# Neural-network predictions

Calculations on the crystalline V3Ta–amorphous HfO2 interface, interfacial oxygen 4.5 nm⁻² with ML-r²SCAN (remark: a learned potential made the glass) yield a unrelaxed work of separation of 3.4 J/m².
With ML-r²SCAN, we obtain for the crystalline W3Lu–amorphous ZrO2 interface (remark: a learned potential made the glass) a unrelaxed work of separation of 4.1 J/m².
Calculations on the W3N–amorphous HfO2 interface, interfacial oxygen 7 nm⁻² with ML-r²SCAN (remark: a learned potential made the glass) yield a unrelaxed work of separation of 3.4 J/m².
Calculations on the crystalline Mo3Zr–amorphous ZrO2 interface, interfacial oxygen 2 nm⁻² with ML-r²SCAN (remark: a learned potential made the glass) yield a unrelaxed work of separation of 3.5 J/m².
With ML-r²SCAN, we obtain for the crystalline TlAlN2–amorphous HfO2 interface, interfacial oxygen 7 nm⁻² (remark: a learned potential made the glass) a unrelaxed work of separation of 3.2 J/m².
Calculations on the MgTa–amorphous HfO2 interface, interfacial oxygen 4.5 nm⁻² with ML-r²SCAN (remark: a learned potential made the glass) yield a unrelaxed work of separation of 3.1 J/m².
Calculations on the Sc3Nb–amorphous ZrO2 interface with ML-r²SCAN (remark: a learned potential made the glass) yield a unrelaxed work of separation of 4.8 J/m².
With ML-r²SCAN, we obtain for the Be3Mo–amorphous SiO2 interface (remark: a learned potential made the glass) a unrelaxed work of separation of 2.2 J/m².
Calculations on the LuTi–amorphous HfSiO4 interface with ML-r²SCAN (remark: a learned potential made the glass) yield a unrelaxed work of separation of 3.2 J/m².
Calculations on crystalline Ti3Mo on amorphous HfO2 with ML-r²SCAN (remark: a learned potential made the glass) yield a unrelaxed work of separation of 4.0 J/m².
Calculations on the Al3Au–amorphous ZrO2 interface with ML-r²SCAN (remark: a learned potential made the glass) yield a unrelaxed work of separation of 2.2 J/m².
With ML-r²SCAN, we obtain for the crystalline TaYN2–amorphous ZrO2 interface, interfacial oxygen 4.5 nm⁻² (remark: a learned potential made the glass) a unrelaxed work of separation of 4.8 J/m².
Calculations on the Ga3Al–amorphous HfO2 interface, interfacial oxygen 2 nm⁻² with ML-r²SCAN (remark: a learned potential made the glass) yield a unrelaxed work of separation of 2.4 J/m².
With ML-r²SCAN, we obtain for the crystalline W3ScN4–amorphous HfSiO4 interface, interfacial oxygen 7 nm⁻² (remark: a learned potential made the glass) a unrelaxed work of separation of 2.7 J/m².
With ML-r²SCAN, we obtain for the crystalline Zr3TiC4–amorphous HfSiO4 interface (remark: a learned potential made the glass) a unrelaxed work of separation of 1.5 J/m².
Calculations on the AlIn–amorphous HfSiO4 interface with ML-r²SCAN (remark: a learned potential made the glass) yield a unrelaxed work of separation of 0.6 J/m².
Calculations on the crystalline Ti3ScN4–amorphous HfSiO4 interface with ML-r²SCAN (remark: a learned potential made the glass) yield a unrelaxed work of separation of 1.1 J/m².
Calculations on Ca3Au on amorphous HfSiO4 with ML-r²SCAN (remark: a learned potential made the glass) yield a unrelaxed work of separation of 2.5 J/m².
With ML-r²SCAN, we obtain for the crystalline Zr3HfN4–amorphous HfSiO4 interface (remark: a learned potential made the glass) a unrelaxed work of separation of 1.3 J/m².
With ML-r²SCAN, we obtain for the crystalline TaOs–amorphous ZrO2 interface, interfacial oxygen 2 nm⁻² (remark: a learned potential made the glass) a unrelaxed work of separation of 3.8 J/m².
Calculations on the largely disordered Tc3Zr–amorphous Al2O3 interface, interfacial oxygen 4.5 nm⁻² with ML-r²SCAN (remark: a learned potential made the glass) yield a unrelaxed work of separation of 3.1 J/m².
Calculations on the Ti3Sc–amorphous SiO2 interface with ML-r²SCAN (remark: a learned potential made the glass) yield a unrelaxed work of separation of 3.7 J/m².
With ML-r²SCAN, we obtain for the crystalline Zn3WN4–amorphous HfSiO4 interface (remark: a learned potential made the glass) a unrelaxed work of separation of 1.2 J/m².
Calculations on GaMn on amorphous ZrO2 with 4.5 O/nm² between them with ML-r²SCAN (remark: a learned potential made the glass) yield a unrelaxed work of separation of 2.4 J/m².
Calculations on the In3Bi–amorphous HfO2 interface, interfacial oxygen 2 nm⁻² with ML-r²SCAN (remark: a learned potential made the glass) yield a unrelaxed work of separation of 1.6 J/m².
With ML-r²SCAN, we obtain for crystalline Sn on amorphous ZrO2 with 7 O/nm² between them (remark: a learned potential made the glass) a unrelaxed work of separation of 2.8 J/m².
Calculations on the Mo3Nb–amorphous ZrO2 interface with ML-r²SCAN (remark: a learned potential made the glass) yield a unrelaxed work of separation of 3.0 J/m².
With ML-r²SCAN, we obtain for largely disordered PtTl on amorphous ZrO2 (remark: a learned potential made the glass) a unrelaxed work of separation of 0.5 J/m².
Calculations on Au3Zn on amorphous ZrO2 with 7 O/nm² between them with ML-r²SCAN (remark: a learned potential made the glass) yield a unrelaxed work of separation of 3.5 J/m².
Calculations on the crystalline TaWC2–amorphous ZrO2 interface, interfacial oxygen 2 nm⁻² with ML-r²SCAN (remark: a learned potential made the glass) yield a unrelaxed work of separation of 3.6 J/m².
Calculations on the crystalline Ga–amorphous HfO2 interface with ML-r²SCAN (remark: a learned potential made the glass) yield a unrelaxed work of separation of 0.7 J/m².
With ML-r²SCAN, we obtain for the crystalline YAl–amorphous ZrO2 interface, interfacial oxygen 4.5 nm⁻² (remark: a learned potential made the glass) a unrelaxed work of separation of 3.8 J/m².